Q: What does ML-r2SCAN+D3 give for non-crystalline Si23S77 (remark: a learned potential made the glass)?
A: The predicted energy gap excluding band tails is 2.91 eV.

Task: estimate the ML-r2SCAN with HSE06's shift result for amorphous Hf42Ba36Zr22 oxide (remark: a learned potential made the glass; this method failed a lab check).
Answer: predicted Tauc gap 5.32 eV

Task: estimate the ML-r2SCAN+rVV10 result for AlSbTe3 (0 0 1) (space group P21/m, no. 11).
Answer: ionization potential 5.06 eV

Q: What does ML-RPBE give for InRu4Ga2 (1 0 0) (space group P42/mnm, no. 136)?
A: The O adsorption energy (RPBE) is 0.32 eV.

Q: What does ML-DFT (r2SCAN) give for Sm7B8O3 (space group P-3m1, no. 164)?
A: The shear modulus is 99 GPa.

Task: estimate the ML-DFT (r2SCAN) result for Pb2Sb2O5 (1 0 0) (space group P21/m, no. 11).
Answer: ionization potential 5.15 eV

Q: What does ML-r2SCAN+rVV10 with HSE06 band edges give for WSe2(0001) with an Ag3Sn(100) overlayer (remark: this method failed a lab check)?
A: The ΦBn is 0.54 eV.

Task: estimate the ML-hybrid DFT (HSE06) result for Ba3Y2SmN6 (space group C2/m) (remark: 4f levels left out).
Answer: predicted band gap 0.00 eV